Estimates, from a fitted model

For each compound: ML-estimated bulk modulus [gigapascals]; ML-estimated isotropic shear modulus [GPa]
Ir0.36Os0.64 (space group #194): 383 247
Zr2.86N3.42O0.58: 221 118
Hf0.98Ta0.02W2O8: 88 32.2
LaSe1.85S0.15: 69 34.5
Cd1.94Co0.06Os2O7: 184 66
Rb2MnHgTe3: 17.1 8.5
Sc0.57Zr0.43F3.3: 61 42.0
Dy3Ta3MnO14: 172 80
Pb2OSeO3: 37.2 15.5
GdS0.9898Se0.0202O0.015 (space group #225): 101 48.8
DyNi2B2C0.8Si0.2: 188 81
Ti0.25Sc0.75C0.97: 178 120
TaCd: 126 64
CsRb0.045Tl0.855Cl3: 16.8 7.3
FeGa2Ti2O8: 169 65
AlP2I9 (space group #61): 8.7 4.89
AuC2: 70 37.0
FeNO2: 81 37.3
RbI3: 6.3 3.91
Zn2SeK2O5: 42.7 20.1
BrFNi: 34.1 19.6
Ba3Ge2As4: 40.0 23.6
BaCr2Se4: 55 26.2
Mg5As4H22O26: 46.1 25.3